Estimates from a network trained on simulations.

[ML-r2SCAN+rVV10] Td-WTe2/ML α-In2Se3 (tetrahedral In down) junction: unrelaxed interfacial cleavage energy = 0.24 J/m²
[ML-r2SCAN+rVV10] Sn (101)/ML α-In2Se3 (tetrahedral In down) junction: unrelaxed interfacial cleavage energy = 0.28 J/m²
[ML-r2SCAN+rVV10] Pt3Sn (111)/ML MoTe2 junction: unrelaxed interfacial cleavage energy = 1.14 J/m²
[ML-r2SCAN+rVV10] Os (0001)/ML HfS2 junction: unrelaxed interfacial cleavage energy = 1.40 J/m²
[ML-r2SCAN+rVV10] VSe2/ML α-In2Se3 (tetrahedral In down) junction: unrelaxed interfacial cleavage energy = 0.24 J/m²
[ML-r2SCAN+rVV10] monolayer BiOCl on Au(100): unrelaxed interfacial cleavage energy = 0.40 J/m²
[ML-r2SCAN+rVV10] TiS2/ML PbI2 junction: unrelaxed interfacial cleavage energy = 0.20 J/m²
[ML-r2SCAN+rVV10] Fe (110)/ML GaTe junction: unrelaxed interfacial cleavage energy = 1.20 J/m²
[ML-r2SCAN+rVV10] monolayer MoS2 on Tl(10-10): unrelaxed interfacial cleavage energy = 0.45 J/m²
[ML-r2SCAN+rVV10] RhTe2/ML WSSe (Se side down) junction: unrelaxed interfacial cleavage energy = 0.31 J/m²
[ML-r2SCAN+rVV10] TaSe2/ML PtSe2 junction: unrelaxed interfacial cleavage energy = 0.30 J/m²
[ML-r2SCAN+rVV10] TaSe2/ML ZrSe2 junction: unrelaxed interfacial cleavage energy = 0.26 J/m²
[ML-r2SCAN+rVV10] monolayer WSSe (S side down) on Hf(0001): unrelaxed interfacial cleavage energy = 2.71 J/m²
[ML-r2SCAN+rVV10] Ti (0001)/ML PtS2 junction: unrelaxed interfacial cleavage energy = 5.71 J/m²
[ML-r2SCAN+rVV10] HfTe2/ML WSe2 junction: unrelaxed interfacial cleavage energy = 0.26 J/m²
[ML-r2SCAN+rVV10] monolayer HfSe2 on VTe2: unrelaxed interfacial cleavage energy = 0.27 J/m²
[ML-r2SCAN+rVV10] monolayer SnS2 on Zn(0001): unrelaxed interfacial cleavage energy = 0.52 J/m²
[ML-r2SCAN+rVV10] monolayer ZrNCl on Rh(100): unrelaxed interfacial cleavage energy = 0.54 J/m²
[ML-r2SCAN+rVV10] monolayer α-In2Se3 (octahedral In down) on TiN(100): unrelaxed interfacial cleavage energy = 1.04 J/m²
[ML-r2SCAN+rVV10] Cd (10-10)/ML PtTe2 junction: unrelaxed interfacial cleavage energy = 0.52 J/m²
[ML-r2SCAN+rVV10] IrO2 (110)/ML GaSe junction: unrelaxed interfacial cleavage energy = 0.42 J/m²
[ML-r2SCAN+rVV10] TiS2/ML MoSi2N4 junction: unrelaxed interfacial cleavage energy = 0.29 J/m²
[ML-r2SCAN+rVV10] ZrSiS/ML HfSe2 junction: unrelaxed interfacial cleavage energy = 0.27 J/m²
[ML-r2SCAN+rVV10] Mg (10-10)/ML ZrS3 junction: unrelaxed interfacial cleavage energy = 2.45 J/m²
[ML-r2SCAN+rVV10] Pt (100)/ML BiOI junction: unrelaxed interfacial cleavage energy = 0.97 J/m²
[ML-r2SCAN+rVV10] Au (100)/ML HfS2 junction: unrelaxed interfacial cleavage energy = 0.63 J/m²
[ML-r2SCAN+rVV10] monolayer SnS2 on PtTe: unrelaxed interfacial cleavage energy = 0.26 J/m²
[ML-r2SCAN+rVV10] VTe2/ML WSSe (S side down) junction: unrelaxed interfacial cleavage energy = 0.29 J/m²
[ML-r2SCAN+rVV10] graphite/ML GeSe junction: unrelaxed interfacial cleavage energy = 0.37 J/m²
[ML-r2SCAN+rVV10] monolayer SnS on Zn(0001): unrelaxed interfacial cleavage energy = 0.54 J/m²
[ML-r2SCAN+rVV10] HfSiS/ML TiS3 junction: unrelaxed interfacial cleavage energy = 0.33 J/m²
[ML-r2SCAN+rVV10] NbC (100)/ML ZrNCl junction: unrelaxed interfacial cleavage energy = 0.64 J/m²